Estimated by a model fitted to DFT

crystal & space group & case & method & remark & result \\
\hline
alpha-Al$_{2}$O$_{3}$ & - & Be–Zn defect pair (BeAl–ZnAl) & ML-estimated HSE06 & shallow levels aren't counted & transition level ε(2−/−) measured from the VBM 1.85 eV \\
monoclinic HfO$_{2}$ & No. 14 & Ca–N defect pair (Ca$_{Hf}$–N$_{i}$) & estimated HSE06 & - & pair binding energy for neutral defects (> 0 is attractive) 3.77 eV \\
wurtzite AlN & No. 186 & C on the N site complexed with an interstitial vanadium atom & surrogate HSE06 & - & pair binding energy for neutral defects (> 0 is attractive) 3.89 eV \\
4H-SiC & P63mc & interstitial Mn next to interstitial Si & surrogate HSE06 & - & pair binding energy for Mn$_{i}^{0}$ + Si$_{i}^{-}$ ⇌ (Mn$_{i}$-Si$_{i}$)$^{-}$ (> 0 is attractive) 2.42 eV \\
hexagonal BN & - & As–B defect pair (AsB–BN) & ML-HSE06 & shallow levels aren't counted & transition level ε(0/+) measured down from the CBM 3.31 eV \\
alpha-quartz SiO$_{2}$ & - & Ba–N defect pair (Ba$_{Si}$–N$_{i}$) & ML-estimated HSE06 & - & pair binding energy for neutral defects (> 0 is attractive) 3.72 eV \\
alpha-GaN & - & Cu–Li defect pair (Cu$_{i}$–Li$_{i}$) & estimated HSE06 & - & pair binding energy for Cu$_{i}^{+}$ + Li$_{i}^{+}$ ⇌ (Cu$_{i}$-Li$_{i}$)$^{2+}$ (> 0 is attractive) -0.14 eV \\
diamond cubic Si & - & interstitial Co atom complexed with an interstitial vanadium atom & surrogate HSE06 & shallow levels aren't counted & transition level ε(+/2+) measured from the VBM 0.45 eV \\